Estimated by a model fitted to DFT

crystal  space group  case  theory  remark  result
α-Al2O3  -  Be_Al-Fe_Al complex  ML-predicted HSE06  -  energy gain upon Be_Al(+1) + Fe_Al(+2) → Be_Al–Fe_Al(+3) -0.28 eV
α-quartz SiO2  -  Se on O's site next to Zr on Si's site  surrogate HSE06  shallow levels aren't counted  -1/-2 charge-state transition energy above the VBM 7.27 eV
CdTe  F-43m  O_Te with a neighbouring V_Te in charge state +2, zinc-blende  estimated r2SCAN  -  hopping barrier for long-range diffusion 1.23 eV
wurtzite AlN  -  P on the Al sublattice paired with In on the Al sublattice at nearest-neighbour distance  ML-predicted HSE06  -  charge-neutral pair binding energy 0.29 eV
InGaZnO4  P2/m  Nb on In's site next to interstitial F, an ordered alloy  ML-HSE06  -  binding energy (positive if they attract) (Nb_In(+2) + F_i(0) → Nb_In–F_i(+2)) 0.24 eV
4H-SiC  -  nearest-neighbour pair of one Cu atom in an interstitial position and the C_i defect  ML-predicted HSE06  shallow levels aren't counted  thermodynamic +1/0 level above the valence band 1.67 eV
rutile TiO2  -  first-neighbour pair formed by a single C atom replacing Ti and a vacancy left by a missing O atom  ML-predicted HSE06  shallow levels aren't counted  energy of the +3/+2 transition above the valence band top 0.47 eV
cassiterite (SnO2)  -  interstitial Cu atom immediately neighbouring interstitial N  ML-HSE06  -  binding energy (positive if they attract) (Cu_i(+2) + N_i(+1) → Cu_i–N_i(+3)) -0.25 eV
In2O3  Ia-3  diffusing P interstitials in charge state -1, bixbyite  surrogate r2SCAN  -  long-range migration barrier 1.59 eV
2H-MoS2  P63/mmc  one Ge atom in place of a host Mo atom directly beside Ti on the Mo sublattice  ML-predicted HSE06  -  charge-conserving binding energy for Ge_Mo(-1) + Ti_Mo(-1) → Ge_Mo–Ti_Mo(-2) -0.08 eV
SrTiO3  I4/mcm  O-site F with an adjacent O vacancy [+3], tetragonal  surrogate r2SCAN  -  hopping barrier for long-range diffusion 0.64 eV
ZnSe  F-43m  C migration by the vacancy mechanism, zinc-blende, on Se's site, paired with a vacancy of Se, charge -2  ML-predicted r2SCAN  -  diffusion barrier 2.37 eV
hexagonal La2O3  P-3m1  Cu on La's site next to W on La's site  ML-predicted HSE06  shallow levels aren't counted  CBM-referenced depth of ε(-2/-3) 0.63 eV
polar orthorhombic HfO2  -  nearest-neighbor pair of interstitial oxygen and an extra, interstitial manganese atom  ML-HSE06  shallow levels aren't counted  position of the 0/-1 level above the VBM 3.3 eV
zinc-blende InP  -  complex of interstitial Fe and interstitial O  ML-HSE06  shallow levels aren't counted  transition level for +2/+1 relative to the VBM 0.31 eV
YOF  R-3m  migration of interstitial Cr, rhombohedral, charge +2  ML-estimated r2SCAN  -  activation energy for migration 1.97 eV
hafnon, HfSiO4  -  P_Hf substitutional defect adjacent to S occupying one O site  ML-HSE06  shallow levels aren't counted  CBM-referenced depth of ε(-1/-3) 1.41 eV
silicon  -  complex of titanium at a silicon site and a silicon interstitial  estimated HSE06  -  binding energy evaluated at mid-gap 0.92 eV
α-quartz GeO2  P3121  Mg-on-Ge substitution adjacent to a single N interstitial  ML-estimated HSE06  shallow levels aren't counted  ε(+1/0) − E_V 2.09 eV
SiGe  F-43m  +1 state of the interstitial Zn atom, ordered zinc-blende  surrogate r2SCAN  -  activation energy for migration 0.48 eV
zinc-blende AlAs  F-43m  nearest-neighbour configuration of the Ta-on-Al substitution and the V_As defect  estimated HSE06  -  binding energy of the +1 complex 1.54 eV
Sc2O3  -  interstitial Ta, q = +5, bixbyite  estimated r2SCAN  -  migration enthalpy 2.51 eV
diamond  -  mobile interstitial Zn, q = +2  ML-predicted r2SCAN  -  rate-limiting migration barrier 1.23 eV
TiC  -  Au on Ti moving with a neighbouring V_Ti, rock-salt  ML-r2SCAN  -  migration barrier 5.27 eV
β-Ga2O3  -  Cu_Ga substitutional defect adjacent to In occupying one Ga site  ML-HSE06  -  binding energy of the pair in charge state -2 0.02 eV
β-Si3N4  -  Al_Si-Fe_Si complex  estimated HSE06  shallow levels aren't counted  transition level above valence band (-2/-3) 4.57 eV
c-BN  -  O on N's site next to interstitial Be  ML-HSE06  -  pair binding energy (O_N(-1) + Be_i(0) → O_N–Be_i(-1)) 1.6 eV
CuAu-I ordered InGaAs2  P-4m2  Ta_Ga substitution paired with a lithium atom at an interstitial site, an ordered alloy  ML-predicted HSE06  shallow levels aren't counted  depth of the +3/+2 level below the CBM 0.53 eV
zinc-blende GaAs  -  nearest-neighbor pair of a Lu_Ga substitution and C substituting for As  ML-estimated HSE06  -  neutral complex dissociation energy 0.25 eV
wurtzite GaN  P63mc  extra, interstitial Be atom paired with a Ga atom at an interstitial site  ML-estimated HSE06  -  neutral complex dissociation energy 0.7 eV
GaSb  -  Si substituting Ga and migrating via a Ga vacancy, q = -2, zinc-blende  surrogate r2SCAN  -  rate-limiting migration barrier 1.86 eV
orthorhombic Si2N2O  -  Mn_Si-V_Si complex  estimated HSE06  -  binding energy (positive if they attract) (Fermi level at the valence band's top) 0.22 eV